compound & space group & theory & maximum polar LO phonon wavenumber [1/cm] \\
\hline
ordered Mg₀.₇₅Hg₀.₂₅O & P4̄3m & ML-r²SCAN and r²SCAN+rVV10 & 646 \\
Ti₆LiNaO₁₃ & Imm2 & ML-DFT-r2SCAN & 954 \\
TiO₅S & P1̄ & ML-r²SCAN+U and HSE06 & 1324 \\
perovskite ErLaO₃ & - & ML-r²SCAN+rVV10 and r²SCAN & 616 \\
RhAlO₃ & R3̄ & ML-DFT-r2SCAN & 742 \\
Zn₃Sr₄F₁₄ & P6̄2m & ML-DFT-r2SCAN & 493 \\
ordered ScBr₁.₅Cl₁.₅ & R3̄ & ML-r²SCAN+rVV10 and r²SCAN & 368 \\
SbAsSe₃ & R3̄ & ML-r²SCAN+rVV10 and r²SCAN & 246 \\